MgSrO2 in P21 by ML-HSE06 → predicted VBM–CBM gap 4.75 eV
NaNiSi<sub>2</sub>O<sub>6</sub> in #15 by ML-HSE06 → predicted VBM–CBM gap 2.19 eV
Be3Al2GaSi3P9 in P1 by ML-HSE06 → predicted VBM–CBM gap 1.98 eV
Ba<sub>3</sub>Bi<sub>4</sub>As<sub>3</sub>Se<sub>6</sub>S<sub>6</sub> in #2 by ML-HSE06 → predicted VBM–CBM gap 1.11 eV
BCN in #6 by ML-HSE06 → predicted VBM–CBM gap 1.08 eV
ordered SnTe<sub>0.5</sub>Se<sub>0.5</sub> in #160 by ML-HSE06 → predicted VBM–CBM gap 0.19 eV
zinc manganese sulfide (ZnMn<sub>3</sub>S<sub>4</sub>) in #215 by ML-HSE06 → predicted VBM–CBM gap 3.38 eV
CsRb3Mg3HgSb4 in P21 by ML-HSE06 → predicted VBM–CBM gap 1.34 eV
ScMn<sub>2</sub>AgTeS<sub>4</sub> in #43 by ML-HSE06 → predicted VBM–CBM gap 0.07 eV
titanium chromium nitride (Ti<sub>5</sub>CrN<sub>5</sub>) in #57 by ML-HSE06 → predicted VBM–CBM gap 0.00 eV
intermetallic PbIn<sub>4</sub>Pd<sub>3</sub> in #121 by ML-HSE06 → predicted VBM–CBM gap 0.00 eV
barium praseodymium lutetium oxide (BaPr<sub>2</sub>Lu<sub>2</sub>O<sub>7</sub>) in #36 by ML-HSE06 (remark: 4f levels left out) → predicted VBM–CBM gap 5.22 eV